Machine-learning estimates, not calculations

{"compound": "Zr3AlN(021) (Cmcm) on TaTe4(100) (P4/mcc)", "method": "surrogate r2SCAN+rVV10", "ideal work of separation [J m-2]": 2}
{"compound": "Hf3Si2(100) (P4/mbm) on ThNi2(10-11) (P6/mmm)", "method": "surrogate r2SCAN+rVV10", "ideal work of separation [J m-2]": 3.6}
{"compound": "W(111) (Im-3m) on TiSi2(021) (Cmcm)", "method": "surrogate r2SCAN+rVV10", "ideal work of separation [J m-2]": 4.7}
{"compound": "R-3m RbSmS2(11-20) on P21212 As2SO6(001)", "method": "surrogate r2SCAN+rVV10", "ideal work of separation [J m-2]": 0.6}
{"compound": "Mo2C(010) (Pbcn) on MgTe(10-10) (P6_3mc)", "method": "surrogate r2SCAN+rVV10", "remark": "this method failed a lab check: work of separation", "ideal work of separation [J m-2]": 1.7}
{"compound": "Cu(111) on zircon-structured YVO4(100)", "method": "surrogate r2SCAN+rVV10", "remark": "this method failed a lab check: a work of adhesion's change between two substrates", "ideal work of separation [J m-2]": 0.7}
{"compound": "P63/mmc Pt2B(0001) on P63/mmc Ti3SiC2(0001)", "method": "surrogate r2SCAN+rVV10", "ideal work of separation [J m-2]": 6.1}
{"compound": "Bi(0001) (R-3m) on KZnF3(100) (Pm-3m)", "method": "surrogate r2SCAN+rVV10", "remark": "this method failed a lab check: work of separation", "ideal work of separation [J m-2]": 0.4}
{"compound": "LaGaO3(110) (Pnma) on MoS2(0001) (P6_3/mmc)", "method": "surrogate r2SCAN+rVV10", "ideal work of separation [J m-2]": 0.4}
{"compound": "Co2FeAl(111) (Fm-3m) on Be(0001) (P6_3/mmc)", "method": "surrogate r2SCAN+rVV10", "ideal work of separation [J m-2]": 4.7}
{"compound": "Fm-3m YSe(100) on Fd-3m Ti2C(100)", "method": "surrogate r2SCAN+rVV10", "ideal work of separation [J m-2]": 1.6}
{"compound": "VP(10-10) (P6_3/mmc) on PbCl2(100) (Pnma)", "method": "surrogate r2SCAN+rVV10", "remark": "this method failed a lab check: work of separation", "ideal work of separation [J m-2]": 0.8}
{"compound": "InBi(001) (P4/nmm) on GeS(001) (Pnma)", "method": "surrogate r2SCAN+rVV10", "remark": "this method failed a lab check: work of separation", "ideal work of separation [J m-2]": 0.3}
{"compound": "Pm-3n Nb3Ge(111) on Im-3m Fe(110)", "method": "surrogate r2SCAN+rVV10", "ideal work of separation [J m-2]": 3.8}
{"compound": "SrHg(110) (Pm-3m) on Cu2GeSe3(010) (Cc)", "method": "surrogate r2SCAN+rVV10", "remark": "this method failed a lab check: work of separation", "ideal work of separation [J m-2]": 1.8}
{"compound": "LuRh2(110) (Fd-3m) on ZnTiO3(10-14) (R-3)", "method": "surrogate r2SCAN+rVV10", "remark": "this method failed a lab check: work of separation", "ideal work of separation [J m-2]": 2.6}